# A fitted model's guesses for possibly hypothetical materials

| formula | space group | case | theory | remark | result |
|---|---|---|---|---|---|
| YN | Fm-3m | vacancy-mediated nitrogen self-diffusion, ion charge: -3, path: the easiest | ML-r2SCAN on a learned potential's paths | - | migration barrier 2.63 eV |
| K2UPuS4 | P2/m | - | ML-r2SCAN+rVV10 | - | shear modulus 27.4 GPa |
| TaN(110) contact to Bi2Te3 monolayer | - | - | ML-r2SCAN+rVV10 | - | unrelaxed work of separation 2.73 J/m² |
| amorphous Co26Mo66Ba8 | - | - | ML-r²SCAN | a learned potential made the glass | formation energy 0.39 eV/atom |
| DyMoO4Br | Cmcm | (131) surface plane, from the bulk band edges | ML-HSE06 | 4f levels left out | ionization potential 7.81 eV |
| Hf2GeSiTe2 | Pccm | - | ML-r²SCAN | - | predicted band gap 0.00 eV |
| amorphous Ge16Se37S29Te18 | - | - | ML-r²SCAN | a learned potential made the glass | static dielectric constant 10.1 |
| Ag2HgSiS4 | I-4 | - | ML-r²SCAN | - | mean lattice thermal conductivity with one isotope of each element at 300 K by the Boltzmann equation in r2SCAN 0.33 W/(m K) |
| CsRbZnAt4 | C2/m | (100) surface plane, from the bulk band edges | ML-HSE06 | - | ionization potential 5.61 eV |
| junction between KTaO3 and Bi0.5Y0.5ScO3 (substrate: PbSn0.5Ti0.5O3(001)) | - | - | an ML model of a dielectric-dependent hybrid+SOC | this method failed a lab check | hole barrier from the first layer into the second -0.92 eV |
| Zr6Sc3Mn3Fe2As4 | Pm | - | ML-r²SCAN | - | plasma frequency 1.74 eV |
| CsK2Sb | Fm-3m | O_Sb defect | ML-r2SCAN+rVV10 with HSE06 band edges | further charges may be stable | transition level above valence band (+1/0) 0.95 eV |